Task: estimate the ML-r²SCAN result for MnFe4Rh8Sn3 (space group P-4m2).
Answer: Drude plasma energy ħΩ_p 4.24 eV

Task: estimate the ML-r2SCAN+U result for Y5W4Mo2O26 (space group P-3).
Answer: m_h* 16.7 m₀

Task: estimate the ML-r²SCAN result for NbMoNi4 (space group F-43m).
Answer: predicted band gap 0.00 eV

Task: estimate the ML-r2SCAN+rVV10 with HSE06 band edges result for F-43m YNiSb(110) on Pc Ag2ZnSiS4(010).
Answer: band offset VBM(film) − VBM(substrate) 1.84 eV

Q: What does ML-r²SCAN give for Ca4Se3F2 (space group C2/m)?
A: The m_h* is 0.93 m₀.

Task: estimate the ML-r2SCAN, quasi-harmonic to first order result for Y4Ir3Si (space group Pmm2).
Answer: mean linear thermal expansion coefficient at 300 K from r2SCAN 9.9 ppm/°C

Q: What does ML-r2SCAN with HSE06's shift give for amorphous Se0.47Te0.28Sb0.17As0.08 (remark: a learned potential made the glass; this method failed a lab check)?
A: The predicted Tauc optical gap is 0.90 eV.

Q: What does ML-r²SCAN give for amorphous Fe0.67B0.23Si0.1 (remark: a learned potential made the glass)?
A: The mass per unit volume is 6.91 g/cm3.

Task: estimate the ML-r2SCAN+rVV10 result for Ba4InCl3 (210) (space group Pm-3m).
Answer: specific surface energy 0.53 J/m^2

Task: estimate the ML-r²SCAN result for Sr3HfSn12O16 (space group P1).
Answer: static relative permittivity 15.3

Task: estimate the ML-r²SCAN result for ScIr on AlGaSb2(110).
Answer: interfacial energy 0.48 J/m^2

Q: What does ML-r²SCAN give for ZrRh3 on β-Ga2O3(010)?
A: The interfacial energy is 0.82 J/m^2.

Task: estimate the ML-r²SCAN result for crystalline V3FeN4 on top of a-ZrO2 (remark: a learned potential made the glass; this method failed a lab check).
Answer: eWF 3.92 eV

Task: estimate the ML-r2SCAN+rVV10 result for the (331) surface of Pt (space group Fm-3m).
Answer: WF 5.55 eV

Task: estimate the ML-r2SCAN and r2SCAN+rVV10 result for NdPdI (space group P-3m1).
Answer: ε_∞ 14.0

Task: estimate the ML-r2SCAN with HSE06's shift result for amorphous Pd53Si28W19 oxide (remark: a learned potential made the glass; this method failed a lab check).
Answer: predicted Tauc optical gap 3.62 eV